According to ML-HSE06+SOC, the In0.9375Ga0.0625As–In0.25Al0.75As heterointerface, pseudomorphic on GaSb(001) (remark: this method failed a lab check) has a valence band offset of In0.9375Ga0.0625As with respect to In0.25Al0.75As of 0.13 eV.
At the ML-DFT-r2SCAN level, the (107) surface of Li11GeAs6P [I41md] shows a γ_surf of 0.50 J/m^2.
At the ML-HSE06 on a learned potential's paths level, O vacancy diffusion in calcium tantalum oxide CaTa2O4 [Pmm2, #25] (ion charge: -2, path: the easiest) shows an activation barrier for hopping of 1.63 eV.
According to ML-DFT-HSE06, Zn4H2SCl4 [Cmc21, #36] has a heat of formation of -0.90 eV/atom.
According to ML-DFT-r2SCAN, the lithium zirconium cobalt germanide Li3Zr3Co3Ge5 [P21, #4] has a bulk modulus K of 112 GPa.
At the ML-r²SCAN+rVV10 level, HgSb2F12 [R-3] shows a bulk modulus K of 22.5 GPa.
At the ML-r²SCAN+rVV10 level, amorphous Zr63Fe19Co18 oxide (remark: a learned potential made the glass) shows a mass density of 5.48 g/cm3.
At the ML-r²SCAN+U level, sodium niobium oxide [P63, #173] shows a predicted band-gap energy of 3.78 eV.